Compound & Symmetry & Functional & Result \\
\hline
O$_{12}$Pb$_{2}$SrW$_{2}$Zn$_{3}$ & No. 142 & ML-r2SCAN+U and HSE06 & static permittivity 33.0 \\
Ir$_{3}$NiO$_{24}$P$_{6}$ & No. 1 & ML-r2SCAN+U & shear modulus 41.8 GPa \\